According to an ML model of a dielectric-dependent hybrid+SOC, SrHfO3/PbHfO3 on PbHf0.75Ti0.25O3(001) (remark: this method failed a lab check) has a barrier height for electrons going from SrHfO3 to PbHfO3 of -1.69 eV.
According to ML-DFT (r2SCAN), BaSc2Si3O10 (P21/m) has a low-frequency dielectric constant of 10.8.
At the ML-r2SCAN with HSE06 band edges level, Bi-site Ni (Ni_Bi) in Bi6HfO8(PO4)2 (C2) (remark: further charges may be stable) shows an E(0/−1) - E_VBM of 1.23 eV.
According to ML-r2SCAN+rVV10 with HSE06 band edges, the PdTe2–monolayer BiOI interface (remark: this method failed a lab check) has a Schottky barrier Φn of -0.06 eV.
At the ML-r2SCAN+rVV10 level, ZnCu4Ni3Bi4S14 (P-3m1) shows a predicted energy band gap of 0.00 eV.
At the ML-DFT (r2SCAN) level, TiAuGaAl (Pmmm) shows a plasma frequency of 4.63 eV.
According to ML-DFT (r2SCAN), a Hf3Mg/amorphous SiO2 gate stack (remark: a learned potential made the glass; this method failed a lab check) has an effective work function of 3.39 eV.
At the ML-r2SCAN, quasi-harmonic to first order level, Mg2Ge2As3P (C2) shows an αV/3 at room temperature (r2SCAN) of 5.3 10⁻⁶/K.
According to ML-DFT (r2SCAN), crystalline AlWN2 on amorphous ZrO2 (remark: a learned potential made the glass; this method failed a lab check) has an effective work function of 3.95 eV.
At the ML-r2SCAN+rVV10 level, Ba2Fe2SiO7(102) (P2_1) shows an ionization energy of 4.54 eV.
According to ML-DFT (r2SCAN), ScMg3In4 (I4/mmm) has a formation energy of -0.24 eV/atom.
At the ML model of an optimally tuned hybrid with spin-orbit coupling level, RbPbIO6 (P6322) shows a predicted energy band gap of 4.23 eV.